Formula; Symmetry; Case; Functional; Remark; Result
Fe5Pt4Ge; P21/c; -; ML-r2SCAN; -; enthalpy of formation -0.26 eV atom⁻¹
BPO4; I-4; Rh on O's site, in the growth that favours it most; ML-r2SCAN with HSE06 band edges; further charges may be stable; defect formation energy with E_F halfway between the VBM and CBM 3.96 eV
PtSn2/Ge(111) contact; -; -; ML-r2SCAN with HSE06 band edges; this method failed a lab check; electron Schottky barrier 0.71 eV
melt-quenched amorphous Hf0.58Ta0.36Al0.06O2.15; -; -; ML-r2SCAN+rVV10; a learned potential made the glass; E-modulus 128 GPa
single-layer ZrS3 in contact with Cu(110); -; -; ML-r2SCAN+rVV10 with HSE06 band edges; this method failed a lab check; electron Schottky barrier 0.22 eV
C22H12Cl2; P2_1/c; -; ML-r2SCAN+rVV10; -; enthalpy of formation 0.03 eV atom⁻¹
Au1 O6 Pt1 Te1; C2/c; -; ML-r2SCAN; -; predicted band gap 0.35 eV
double-layer AlGeTe3; -; -; ML-r2SCAN+rVV10; this method failed a lab check; W_sep 0.249 J m-2